Estimates for ideal, clean interfaces

Q: What does ML-predicted r²SCAN+rVV10 give for Pt3Sn(111)/N-ended MoN(11−20) (remark: this method has passed no lab check, and failed one on pairs that react)?
A: The work of separation is 1.36 J/m².

Task: estimate the ML-predicted r²SCAN+rVV10 result for an Ag(100) (Fm-3m)/YCo5(0001) (P6/mmm) stack.
Answer: work of separation 2.65 J/m²

Task: estimate the ML-predicted r²SCAN+rVV10 result for a HgIn(10-14) (R-3m)/ZrPtGe(100) (Pnma) stack.
Answer: work of separation 2.62 J/m²

Q: What does ML-predicted r²SCAN+rVV10 give for Cmcm ZrTe5(010) on Pmmn RuB2(100)?
A: The work of separation is 1.1 J/m².

Q: What does ML-predicted r²SCAN+rVV10 give for a Ta4N5(001) (I4/m)/BaS(100) (Fm-3m) stack (remark: this method failed a lab check: work of separation)?
A: The work of separation is 1.02 J/m².

Q: What does ML-predicted r²SCAN+rVV10 give for a TaGe2(10-11) (P6_222)/Zr(10-10) (P6_3/mmc) stack?
A: The work of separation is 3.81 J/m².

Task: estimate the ML-predicted r²SCAN+rVV10 result for a TmAu(110) (Pm-3m)/Co2MnGa(111) (Fm-3m) stack.
Answer: work of separation 3.42 J/m²

Q: What does ML-predicted r²SCAN+rVV10 give for an In(101) (I4/mmm)/Hf2S(0001) (P6_3/mmc) stack?
A: The work of separation is 3.03 J/m².

Q: What does ML-predicted r²SCAN+rVV10 give for a ZrS3(001) (P2_1/m)/SrIn2P2(0001) (P6_3/mmc) stack?
A: The work of separation is 1.11 J/m².

Q: What does ML-predicted r²SCAN+rVV10 give for a Ba3Nb2O8(01-12) (R-3m)/RuP2(001) (Pnnm) stack?
A: The work of separation is 0.97 J/m².

Q: What does ML-predicted r²SCAN+rVV10 give for Pbam Y4C5(010) on Fm-3m BaTe(100) (remark: this method failed a lab check: work of separation)?
A: The work of separation is 0.89 J/m².

Q: What does ML-predicted r²SCAN+rVV10 give for a V(100) (Im-3m)/Ba5Ta4O15(0001) (P-3m1) stack (remark: this method failed a lab check: work of separation)?
A: The work of separation is 1.37 J/m².

Task: estimate the ML-predicted r²SCAN+rVV10 result for a TiIr3(111) (Pm-3m)/KO(111) (Cmce) stack (remark: this method failed a lab check: work of separation).
Answer: work of separation 0.65 J/m²

Task: estimate the ML-predicted r²SCAN+rVV10 result for F-43m ScPtSb(110) on Fd-3m MgSc2S4(110).
Answer: work of separation 0.94 J/m²

Task: estimate the ML-predicted r²SCAN+rVV10 result for a CoGa(110) (Pm-3m)/Au(100) (Fm-3m) stack.
Answer: work of separation 2.72 J/m²

Q: What does ML-predicted r²SCAN+rVV10 give for a Sr2ZnN2(001) (I4/mmm)/KTaO3(110) (Pm-3m) stack?
A: The work of separation is 0.88 J/m².

Task: estimate the ML-predicted r²SCAN+rVV10 result for a Zr2InN(0001) (P6_3/mmc)/MoB2(10-14) (R-3m) stack.
Answer: work of separation 4.55 J/m²

Q: What does ML-predicted r²SCAN+rVV10 give for Pnma CoB(210) on Cmc21 K2Se3(010) (remark: this method failed a lab check: work of separation)?
A: The work of separation is 1.43 J/m².

Q: What does ML-predicted r²SCAN+rVV10 give for an Y4C5(110) (Pbam)/PtS(101) (P4_2/mmc) stack (remark: this method failed a lab check: work of separation)?
A: The work of separation is 2.18 J/m².

Q: What does ML-predicted r²SCAN+rVV10 give for Pmmn Cu3Sn(021) on I-42d AgInS2(110) (remark: this method failed a lab check: work of separation)?
A: The work of separation is 1.19 J/m².

Task: estimate the ML-predicted r²SCAN+rVV10 result for a TbZn(100) (Pm-3m)/LaBi(100) (Fm-3m) stack.
Answer: work of separation 1.62 J/m²

Q: What does ML-predicted r²SCAN+rVV10 give for P63/mmc Lu(10-11) on I41md NbAs(101)?
A: The work of separation is 3.94 J/m².

Task: estimate the ML-predicted r²SCAN+rVV10 result for P63/mmc PdTe(0001) on Cmcm CaSO4(001) (remark: this method failed a lab check: work of separation).
Answer: work of separation 0.28 J/m²

Q: What does ML-predicted r²SCAN+rVV10 give for Fd-3m LaPt2(111) on P63mc AlN(11-20) (remark: this method failed a lab check: work of separation)?
A: The work of separation is 2.11 J/m².